Sc2Fe2O5 [P63/mmc] / ML-DFT-HSE06 / volume: 11.7 Å^3/atom
BaSrLaYSe4 [R-3m] / ML-DFT-PBEsol / volume: 28.3 Å^3/atom
tetragonal Ba$_{2}$MgH$_{2}$O$_{2}$ [I4/mmm] / ML-DFT-HSE06 / volume: 17.0 Å^3/atom
tetragonal Sn$_{3}$HfZn$_{4}$ [I4/mmm] / ML-DFT-r2SCAN / volume: 20.2 Å^3/atom